an ML model of a learned potential predicts that amorphous Se$_{69}$Si$_{31}$ has a ρ of 3.05 g cm⁻³.
an ML model of a learned potential gives amorphous As$_{14}$Ga$_9$Ge$_{28}$Sb$_{19}$Te$_{30}$ a ρ of 5.42 g cm⁻³.
an ML model of a learned potential predicts that amorphous S80La20 oxide has a ρ of 3.41 g cm⁻³.
an ML model of a learned potential gives amorphous Si69Al31 oxynitride with 20% N a ρ of 2.57 g cm⁻³.
an ML model of a learned potential predicts that amorphous Ga$_5$Ge$_{10}$S$_{19}$Se$_{66}$ has a ρ of 3.72 g cm⁻³.
an ML model of a learned potential predicts that amorphous La$_{0.44}$Si$_{0.29}$Al$_{0.27}$O$_{1.645}$ has a ρ of 4.47 g cm⁻³.
an ML model of a learned potential predicts that amorphous Si$_{0.8}$Ta$_{0.11}$Mg$_{0.09}$O$_{1.965}$ has a ρ of 2.81 g cm⁻³.
an ML model of a learned potential gives amorphous Ge$_{20}$Sb$_{19}$Se$_{24}$Si$_{20}$Te$_{17}$ a ρ of 4.58 g cm⁻³.
an ML model of a learned potential gives amorphous Y$_{0.68}$Te$_{0.28}$Ti$_{0.04}$O$_x$N$_y$ (N/(N+O) = 0.22) a ρ of 5.03 g cm⁻³.
an ML model of a learned potential predicts that amorphous As$_{39}$Se$_{61}$ has a ρ of 4.23 g cm⁻³.
an ML model of a learned potential gives amorphous Si62Sc24Y14 oxide a ρ of 2.97 g cm⁻³.
an ML model of a learned potential predicts that amorphous Si$_{0.51}$Sc$_{0.49}$O$_x$N$_y$ (N/(N+O) = 0.21) has a ρ of 3.15 g cm⁻³.